Approximate values: calculated results with some random noise added.

Q: What is the approximate DFT-HSE06 metastable E(+2/+1) - E_VBM for H at an interstitial site paired with H at an interstitial site in BN (#216)? A: 2.6 eV.
Evaluating the metastable E(0/-1) - E_VBM for F at the O position paired with Y at the Hf position in zircon-type HfSiO4 with approximate DFT-HSE06 gives 6.41 eV.
Modelling Se substituting for Si on the film side of the interface between Si and amorphous Hf0.50Si0.50 (sample 4, site 1, coordinated by 3 Hf and 3 Si) with approximate HSE06+SOC, one finds that the ΔΦBn is 0.05 eV.
The approximate r2SCAN+rVV10 with HSE06 band edges data give the valence-band edge of ZrNCl above that of LaOCl for LaOCl on ZrNCl (remark: this method failed a lab check: barrier for holes) as 0.4 eV.
Entry for C substituting for Si on the film side of the interface between Si and amorphous Ti0.50Si0.50 (sample 4, site 1, coordinated by 1 Ti and 3 Si): approximate HSE06+SOC ΔΦBn = about 0.03 eV.
When an interstitial copper impurity at the film-substrate interface of Si0.5Ge0.5 on Si(110) (1.19×10¹⁴ per cm²) (remark: the alloy is an ordered stand-in) is treated with approximate DFT-HSE06, the segregation energy relative to bulk silicon is about 0.03 eV.
The approximate r2SCAN+rVV10 with HSE06 band edges conduction-band edge of MoS2 above that of InSe for P63/mmc MoS2(0001) on R3m InSe(0001) is 0.74 eV.
The upper limit on E_mig for 3D diffusion obtained with approximate DFT-r2SCAN for migration of the F interstitial in θ-Al2O3 (q = -1) is 2.5 eV.
The approximate DFT-HSE06 data give the E_CBM - E(+2/+1) for Mg at the Zr position in monoclinic ZrO2 (remark: the host may rearrange around Mg_Zr(+2); the host may rearrange around Mg_Zr(+1)) as about 4.9 eV.
The value we adopt for the approximate DFT-r2SCAN minimum energy found with respect to the nearest pair for charge -1 and defect–defect distance 4.29 Å of S on O's site next to Zn on Ga's site in beta-Ga2O3 (C2/m) is about 0.33 eV.
The segregation energy relative to bulk germanium that approximate DFT-HSE06 assigns to Al in place of Ge or Si at the interface of Si0.5Ge0.5 on Ge(001) (1.55×10¹⁴ per cm²) (remark: the alloy is an ordered stand-in) is 0.02 eV.
For As on Ga's site next to Se on As's site in zinc-blende GaAs (F-43m) (remark: at or just beyond a band edge in HSE06), the approximate DFT-HSE06 E(+1/-1) - E_VBM is 1.85 eV.
For a system consisting of migration of the Pd interstitial in wurtzite GaN (q = 0), the approximate DFT-r2SCAN migration barrier in the (0 0 1) plane is about 0.39 eV.
The entry for an AgW electrode on amorphous ZrO2 (remark: a learned potential made the glass) records the approximate DFT-r2SCAN unrelaxed W_sep as 0.73 J/m^2.
